# Values estimated by a neural network for possibly hypothetical materials (not simulated directly)

Calculations on SrSb2Se4 (space group P21/m) with ML-r²SCAN yield a predicted E_g (direct) of 1.0 eV.

Calculations on Rb6HBr3F2 (space group C2/m) with ML-HSE06 yield a predicted E_g (direct) of 4.7 eV.

Calculations on Sr2IF9 (space group C2/m) with ML-HSE06 yield a predicted E_g (direct) of 4.9 eV.

With ML-r2SCAN+D4, we obtain for Bi2O2BrI (space group P4/nmm) a predicted E_g (direct) of 2.3 eV.